Neural-network predictions (not first-principles results)

We ran ML-r2SCAN+U on AgGaO2 (R-3m) and found that its hydrostatic bulk modulus is 154 GPa.

When the calcium gold phosphide Ca5AuP2 (I4/mcm, tetragonal) is calculated with ML-r2SCAN, the hydrostatic bulk modulus is 44 GPa.

When the La-Zr-Ta-Rh compound LaZrTaRh2 (I-4m2, tetragonal) is calculated with ML-r2SCAN, the hydrostatic bulk modulus is 126 GPa.

When the calcium titanium nitride CaTiN2 (R-3m, rhombohedral) is calculated with ML-r2SCAN, the hydrostatic bulk modulus is 194 GPa.

We ran ML-r2SCAN on PdMg2Zn2Ga2 (R-3m) and found that its hydrostatic bulk modulus is 76 GPa.

We ran ML-r2SCAN on the Mg-Ta-Pd-Ru compound Mg3Ta16Pd20Ru (P1, triclinic) and found that its hydrostatic bulk modulus is 196 GPa.

We ran ML-r2SCAN on C15Hg2Mo8Ta6Zr2 (R3, rhombohedral) and found that its hydrostatic bulk modulus is 236 GPa.

We ran ML-r2SCAN on the hafnium palladium antimonide HfPd6Sb (P4/mmm, tetragonal) and found that its hydrostatic bulk modulus is 173 GPa.

When the Zr-Ta-Mo compound ZrTa2Mo (Immm, orthorhombic) is calculated with ML-r2SCAN, the hydrostatic bulk modulus is 176 GPa.

We ran ML-r2SCAN+rVV10 on the rubidium iron tin selenide Rb2FeSnSe4 (Pnma, orthorhombic) and found that its hydrostatic bulk modulus is 21 GPa.

We ran ML-r2SCAN on the strontium plutonium selenide Sr7Pu4Se19 (C2/m, monoclinic) and found that its hydrostatic bulk modulus is 43 GPa.

When the barium nickel germanide Ba3NiGe4 (Pm, monoclinic) is calculated with ML-r2SCAN, the hydrostatic bulk modulus is 42 GPa.